crystal  space group  system  functional  remark  result
amorphous Ge<sub>29</sub>Te<sub>36</sub>Se<sub>35</sub>  -  -  ML-r2SCAN with HSE06's shift  a learned potential made the glass; this method failed a lab check  predicted Tauc optical gap 0.91 eV
Sn<sub>4</sub>Y<sub>4</sub>As<sub>4</sub>Se<sub>3</sub>  C2/m  -  ML-r2SCAN+rVV10  -  G 37.1 GPa
interface between Zr<sub>3</sub>Fe and CdZnTe<sub>2</sub>(110)  -  -  ML-r2SCAN  -  interface energy 0.04 J m⁻²
amorphous Fe<sub>85</sub>Ta<sub>4</sub>B<sub>11</sub>  -  -  ML-r2SCAN  a learned potential made the glass  energy of formation from the elements 0.09 eV atom⁻¹
amorphous Ge<sub>22</sub>As<sub>24</sub>Sb<sub>47</sub>Te<sub>7</sub>  -  -  ML-r2SCAN+D3  a learned potential made the glass  form. energy 0.03 eV atom⁻¹
BaMgInSn2  I-4m2  (100) surface  an ML model of the study of adsorption in HSE06+D4 (starting from r2SCAN's structures)  -  adsorption energy of oxygen from HSE06 with the D4 dispersion correction -0.87 eV
USr<sub>2</sub>O<sub>4</sub>  Pbam  -  ML-r2SCAN+U  -  m<sub>e</sub>* 0.85 m0
BiNaTeS  P6<sub>3</sub>mc  -  ML-HSE06  -  predicted energy gap 1.70 eV